# Surrogate-model predictions for known or invented materials

stack with a mixed oxide of barium (50%) and tantalum (50%) between amorphous SiO2 and amorphous HfO2 | ML-DFT-r2SCAN (remark: a learned potential made the glass; this method failed a lab check; the HfO2 is largely crystalline) | ΔVt: -0.784 V
Y3AlVS7 [P6_3] | ML-DFT-r2SCAN | conduction-band effective mass: 2.28 mₑ
Ti4SnC2Sb [P-6m2] | ML-DFT-r2SCAN | modulus of elasticity in shear: 81 GPa
Ni7PtAl16S32 [C2/m] | ML-r²SCAN+rVV10 | bulk modulus B: 75 GPa